These calculated values have been blurred a little, so none is exact.

In this work, the dopant–vacancy binding energy (positive for a bound pair) for diffusion of the Re(Ta)-V(Ta) complex in bcc Ta at the approximate r²SCAN level is about 0.24 eV.
Here the pairing energy for (P(Ge)-Y(Ge))[0] formed from P(Ge)[+] + Y(Ge)[−] (energy cost of separating the pair) for P on the Ge site complexed with Y on the Ge site in α-quartz GeO2 (remark: Y_Ge can rearrange into a lower defect) is given by approximate PBE0 as 1.4 eV.
Estimated migration energy in the (0 0 1) plane for Cl(i) migration in wurtzite BeO (+1 charge state) (approximate HSE): about 2.04 eV.
For O on the N site complexed with a N vacancy in AlN, approximate HSE gives the metastable E(3+/2+) - E_VBM as 0.6 eV.
Method: approximate PBE0; property: pairing energy for (F(O)-Ga(Al))[−] formed from F(O)[+] + Ga(Al)[2−] (energy cost of separating the pair); structure: F on the O site complexed with Ga on the Al site in α-Al2O3 (R-3c, #167) (remark: some electrons of Ga_Al(-2) may be the host's own); value: about 2.19 eV.
Question: For the CeO2(110) [Fm-3m]/SiC2N4(110) [Pn-3m] heterointerface, what is the conduction band offset (film relative to the substrate) in approximate r2SCAN+rVV10 with HSE06 band edges? Answer: about 1.16 eV.
With exchange and correlation described by approximate r²SCAN, the energy of the highest saddle point for an impurity jump for diffusion of the B(C)-V(C) complex in rock-salt TaC is about 4.29 eV.
Using approximate HSE, we find that the metastable E_CBM - E(0/−) for Ti on the Hf site complexed with H at an interstitial site in monoclinic HfO2 (P21/c, #14) is about 1.79 eV.
Approximate HSE puts the pairing energy for Fermi energy at the conduction band edge (energy cost of separating the pair) for Al on Si's site next to a vacancy of C in 3C-SiC (F-43m) at 0.9 eV.
Question: For Hf migration by the interstitial mechanism in LiTaO3 (R3c, rhombohedral, charge +4), what is the upper bound on the 3D migration barrier in approximate r²SCAN? Answer: about 5.10 eV.
In this work, the pairing energy for (Ca(Al)-Ca(Al))[2−] formed from Ca(Al)[−] + Ca(Al)[−] (energy cost of separating the pair) for Ca on Al's site next to Ca on Al's site in wurtzite AlN (P63mc) at the approximate HSE level is about -0.63 eV.
